{"compound": "NaBC9N3F5", "space_group": "P-1", "method": "ML-r²SCAN", "mean electron effective mass [electron masses]": 2.31}
{"compound": "amorphous Sc62Ge32Hf6 oxide", "method": "ML-r²SCAN", "remark": "a learned potential made the glass", "static dielectric constant": 15.4}
{"compound": "cubic RbF(100) with a tetragonal PrOI(001) overlayer", "method": "ML-r2SCAN+rVV10", "remark": "this method failed a lab check", "work of separation [J/m²]": 0.18}
{"compound": "GaAgSiS4", "space_group": "I-4", "system": "Mg on the Ga site", "method": "ML-DD-RSH-CAM", "remark": "further charges may be stable", "transition level above valence band (0/-1) [eV]": 0.76}
{"compound": "AlPdNiTi", "space_group": "F-43m", "method": "ML-r²SCAN", "bulk modulus [GPa]": 177}
{"compound": "4H-SiC channel with a Hf0.6Y0.4O1.1N0.47 dielectric", "method": "ML-r2SCAN with hybrid band edges", "remark": "a learned potential made the glass; this method failed a lab check", "electron barrier [eV]": 0.08}
{"compound": "Al2CdMgLi2P4", "space_group": "I-4", "method": "ML-r2SCAN+rVV10", "remark": "without LO-TO splitting", "highest zone-center phonon frequency [cm⁻¹]": 452}
{"compound": "hexagonal Ru(10-11) with a rhombohedral PdCoO2(0001) overlayer", "method": "ML-r2SCAN+rVV10", "remark": "this method failed a lab check", "work of separation [J/m²]": 5.48}